# Machine-learning estimates

ML-r2SCAN gives SrCrO$_4$ (strontium chromate) (Pc) a m$_h$* of 7.2 m₀.